Surrogate-model predictions

Compound	Space group	System	Theory	Result
quartz (SiO2)	P3221	Ga_Si-Y_Si complex	surrogate HSE06	binding energy for E_F pinned at mid-gap -1.15 eV
diamond-cubic Ge	Fd-3m	complex of Al replacing a Ge atom and a Zn_Ge substitution	surrogate HSE06	complex binding energy with E_F at the conduction band's bottom -0.93 eV
polar orthorhombic HfO2	-	Ta occupying one Hf site paired with Cr at an interstitial site at nearest-neighbour distance	ML-estimated HSE06	energy released by the reaction Ta_Hf(+1) + Cr_i(+1) → Ta_Hf–Cr_i(+2) 0.1 eV
B4 ZnO	-	complex of Al at a Zn site and Be in place of one Zn atom	ML-estimated HSE06	binding energy of the complex formed via Al_Zn(+1) + Be_Zn(0) → Al_Zn–Be_Zn(+1) -0.02 eV
zinc-blende SiGe	-	substitutional As on the Si sublattice next to interstitial Na, an ordered alloy	ML-estimated HSE06	binding energy, neutral complex from neutral partners 0.16 eV
wurtzite GaN	-	complex of a Fe_Ga substitution and an extra, interstitial chromium atom	surrogate HSE06	pair binding energy at total charge +1 1.03 eV
monoclinic ZrO2	-	Nb occupying one Zr site and an interstitial K atom on neighbouring sites	ML-predicted HSE06	binding energy at E_F = mid-gap -0.02 eV
diamond cubic Si	-	extra Cu atom between lattice sites paired with a single Mg atom replacing Si at nearest-neighbour distance	ML-predicted HSE06	binding energy for E_F pinned at the conduction band's bottom 1.17 eV
bixbyite Y2O3	-	nearest-neighbor pair of an O atom at an interstitial site and As on the Y site	ML-predicted HSE06	binding energy associated with As_Y(-2) + O_i(-2) → As_Y–O_i(-4) -1.03 eV
C	Fd-3m	one Cl atom in place of a host C atom in the first coordination shell of Cl on the C sublattice	ML-HSE06	stabilization energy of the pair in Cl_C(0) + Cl_C(+1) → Cl_C–Cl_C(+1) 4.26 eV
Cu2O	Pn-3m	substitutional Na on the Cu sublattice paired with Zr at a Cu site	ML-HSE06	binding energy (positive if they attract) (Na_Cu(0) + Zr_Cu(-1) → Na_Cu–Zr_Cu(-1)) 0.09 eV
wurtzite AlN	-	arsenic atom occupying a nitrogen site paired with a manganese interstitial	ML-HSE06	charge-neutral pair binding energy 0.34 eV